Task: estimate the ML-r²SCAN+rVV10 result for PdAs₂(111) on a K₃P(0001) substrate (remark: this method failed a lab check).
Answer: ideal work of separation (W_sep) 1.18 J/m2

Task: estimate the ML-r²SCAN with HSE06 band edges result for H in an interstitial position in orthorhombic AlLa₃O₆ [Cmc2₁, orthorhombic] (in the growth regime where the defect forms most readily) (remark: further charges may be stable).
Answer: formation energy (EF = Eg/2) 0.88 eV

Task: estimate the ML-r2SCAN result for AuTl/a-Al₂O₃ (remark: a learned potential made the glass; this method failed a lab check).
Answer: effective workfunction Φ_eff 3.95 eV

Q: What does ML-r²SCAN+rVV10 with HSE06 band edges give for ML PbI₂/NbN(100) (remark: this method failed a lab check)?
A: The n-type Schottky barrier height is 0.09 eV.

Task: estimate the ML-r²SCAN with hybrid band edges result for an a-TiO₂ gate dielectric on SiGe₃ (remark: a learned potential made the glass; this method failed a lab check).
Answer: conduction band offset ΔEc (positive if lower in SiGe₃) 0.69 eV

Task: estimate the ML-r²SCAN+U result for the (010) orthorhombic C₇H₇N₃O₃ surface [Pmn2₁, orthorhombic] (from the bulk band edges).
Answer: ionisation energy 5.87 eV

Task: estimate the ML-HSE06 with spin–orbit coupling result for the GaP/In₀.₆₂₅Al₀.₃₇₅As heterojunction, (001) orientation, at the in-plane lattice constant of InP (remark: this method failed a lab check).
Answer: conduction band offset ΔEc (positive if lower in GaP) 0.03 eV

Task: estimate the ML-RPBE result for the (011̄2) trigonal Al₅Be₃Co₃Ga₁₀Rh₁₂ surface [P3, trigonal].
Answer: hydrogen adsorption energy calculated with the RPBE functional -0.37 eV

Q: What does ML-r2SCAN give for orthorhombic C₂₁Ge₇Si₃Zr₃₀ [Cmmm, orthorhombic]?
A: The electrical resistivity at 300 K is 50 μΩ-cm.

Q: What does ML-r2SCAN give for Sn and Zr on each other's sites in ScZr3Sn [P-1] (charge: 0)?
A: The formation energy of a pair of neighbouring anti-site defects is 1.26 eV.

Q: What does ML-HSE06 give for H in an interstitial position in orthorhombic Au₂O₇Se₂ [Pba2, orthorhombic] (remark: further charges may be stable)?
A: The (0/-) thermodynamic transition level above the valence band edge is 2.56 eV.

Q: What does ML-r2SCAN give for the (001) triclinic CrSb₃Se₅Ti₄ surface [P1, triclinic]?
A: The surface energy γ is 0.41 J/m2.

Q: What does ML-r²SCAN+rVV10 with HSE06 band edges give for Fm-3m SrS(100) on F-43m AlAs(110)?
A: The valence band offset ΔEv (positive if lower in AlAs) is -1.03 eV.

Q: What does ML-HSE06 give for Cd vacancy in CuCd2GaS4 [I-42m] (remark: further charges may be stable)?
A: The (0/-) thermodynamic transition level above the valence band edge is 0.37 eV.

Task: estimate the ML-r2SCAN result for the (001) monoclinic CuGaS₁₂Zn₁₀ surface [Cm, monoclinic].
Answer: ionisation energy 5.30 eV

Task: estimate the ML-HSE06 with spin–orbit coupling result for GaAs0.375Sb0.625/Al0.75Ga0.25As0.1875Sb0.8125 on Ge(110) (remark: this method failed a lab check).
Answer: valence band offset ΔEv (positive if lower in Al₀.₇₅Ga₀.₂₅As₀.₁₈₇₅Sb₀.₈₁₂₅) 0.15 eV

Q: What does ML-r2SCAN give for the (201) monoclinic La₂O₁₂Sr₂W₂Zn surface [P2₁, monoclinic] (from the bulk band edges)?
A: The ionisation energy is 6.51 eV.

Q: What does ML-r²SCAN+rVV10 with HSE06 band edges give for a Sr₃P₂O₈(0001)/Ge(100) stack, lattice match 3?
A: The valence band offset ΔEv (positive if lower in Ge) is -3.17 eV.

Q: What does ML-r2SCAN give for GdWO4Cl [P-1] (remark: without LO-TO splitting)?
A: The maximum zone-center phonon frequency (no LO-TO splitting) is 1001 cm^-1.

Task: estimate the ML-HSE06 with spin–orbit coupling result for the In₀.₅Ga₀.₅As/In₀.₅Al₀.₅As₀.₂₅P₀.₇₅ heterojunction, (001) orientation, at the in-plane lattice constant of GaAs (remark: this method failed a lab check).
Answer: valence band offset ΔEv (positive if lower in In₀.₅Al₀.₅As₀.₂₅P₀.₇₅) 0.74 eV

Q: What does ML-r²SCAN with hybrid band edges give for amorphous Zr0.5Ca0.5O1.29N0.14 on GaN (remark: a learned potential made the glass; this method failed a lab check)?
A: The conduction band offset ΔEc (positive if lower in GaN) is 1.52 eV.

Q: What does ML-HSE06 with spin–orbit coupling give for the Al₀.₈₁₂₅Ga₀.₁₈₇₅Sb/In₀.₆₂₅Al₀.₁₈₇₅Ga₀.₁₈₇₅As₀.₃₇₅Sb₀.₆₂₅ heterojunction, (001) orientation, at the in-plane lattice constant of GaSb (remark: this method failed a lab check)?
A: The valence band offset ΔEv (positive if lower in In₀.₆₂₅Al₀.₁₈₇₅Ga₀.₁₈₇₅As₀.₃₇₅Sb₀.₆₂₅) is -0.15 eV.

Q: What does ML-r2SCAN give for a solid solution of zirconium in titanium at a temperature of 550 K?
A: The Gibbs free energy of grain boundary segregation is -0.16 eV.

Q: What does ML-r2SCAN give for the (10-11) surface of Sn4Cu3La [R-3m]?
A: The workfunction is 3.89 eV.